Surrogate-model predictions

ML-estimated HSE06 run on crystalline InGaZnO4, with Ga and Zn ordered in rows, Re_Ga substitution next to substitutional Sb on the Ga sublattice finished: binding energy (positive if they attract) (Re_Ga(+3) + Sb_Ga(+2) → Re_Ga–Sb_Ga(+5)) = -1.69 eV
ML-predicted HSE06 run on zinc-blende BAs, nearest-neighbor pair of Sr at a B site and F in place of one As atom finished: complex binding energy, F_As(+1) + Sr_B(0) → F_As–Sr_B(+1) = 3.14 eV
ML-estimated HSE06 run on monoclinic HfO2, interstitial F next to substitutional C on the Hf site finished: Fermi-level-dependent binding energy at the host's own trapped hole's level = 0.57 eV
surrogate HSE06 run on zinc-blende CdTe (F-43m), extra C atom between lattice sites adjacent to substitutional Hf on the Cd site finished: pair binding energy (Hf_Cd(0) + C_i(0) → Hf_Cd–C_i(0)) = 0.65 eV